Machine-learning estimates, not calculations

HfZrO4 [Pc], Al_Zr substitutional defect as a nearest neighbour of a vacancy left by a missing Zr atom, an ordered alloy by estimated HSE06 → stabilization energy of the pair in Al_Zr(-1) + v_Zr(-2) → Al_Zr–v_Zr(-3) 0.64 eV
4H-SiC [P63mc], Bi on Si's site next to Ge on Si's site by ML-HSE06 → binding energy in the neutral charge state -0.08 eV
β-Si3N4, B_Si substitutional defect with Sn at a site normally held by Si as its nearest neighbour by ML-estimated HSE06 → binding energy for B_Si(0) + Sn_Si(0) → B_Si–Sn_Si(0) 0.32 eV
wurtzite BeO, complex of As at an O site and a Na atom occupying a Be site by ML-HSE06 (remark: shallow levels aren't counted) → thermodynamic charge transition level (0/-1) from the valence band 4.07 eV
α-quartz SiO2, complex of substitutional Zn on the Si sublattice and an O vacancy by ML-HSE06 (remark: shallow levels aren't counted) → thermodynamic charge transition level (+1/0) from the valence band 1.65 eV
monoclinic ZrO2, one Zn atom in place of a host Zr atom next to the O interstitial by surrogate HSE06 → binding energy (positive if they attract) (Zn_Zr(0) + O_i(+2) → Zn_Zr–O_i(+2)) 1.27 eV
zinc-blende GaSb, nearest-neighbour pair of N substituting for Sb and Ge occupying one Ga site by estimated HSE06 → binding energy (positive if they attract) (between neutral defects) 0.12 eV
zinc-blende GaAs [F-43m], Ca substituting for Ga adjacent to Cl occupying one As site by estimated HSE06 (remark: shallow levels aren't counted) → +1/-1 thermodynamic level (from VBM) 1.25 eV
cuprite (Cu2O), Ga on O's site next to Ti on Cu's site by estimated HSE06 (remark: shallow levels aren't counted) → E(+2/0) − E_VBM 0.55 eV
bixbyite Y2O3, Li_i-N_i complex by surrogate HSE06 (remark: shallow levels aren't counted) → thermodynamic +2/+1 level above the valence band 2.08 eV
wurtzite ZnO, nearest-neighbor pair of Re on the Zn site and Hf substituting for Zn by estimated HSE06 → charge-conserving binding energy for Hf_Zn(+2) + Re_Zn(+3) → Hf_Zn–Re_Zn(+5) -2.29 eV
sphalerite-type CdTe, substitutional S on the Te site as a nearest neighbour of the P_Te substitutional defect by ML-HSE06 → energy lowering upon pairing, P_Te(-1) + S_Te(0) → P_Te–S_Te(-1) 0.06 eV
wurtzite AlN, zinc substituting for aluminum next to a zirconium atom occupying an aluminum site by estimated HSE06 → charge-conserving binding energy for Zn_Al(-1) + Zr_Al(+1) → Zn_Al–Zr_Al(0) 0.67 eV
SiGe [F-43m], Nb in interstitial configuration, q = +1, ordered zinc-blende by ML-predicted r2SCAN → kinetic barrier to long-range diffusion 1.78 eV
diamond, substitutional Ga on the C sublattice paired with N at a C site by estimated HSE06 → energy gain upon Ga_C(-1) + N_C(+1) → Ga_C–N_C(0) 3.02 eV
zinc-blende InP [F-43m], vacancy of In next to interstitial F by ML-HSE06 (remark: shallow levels aren't counted) → -1/-2 level below the conduction band minimum 0.46 eV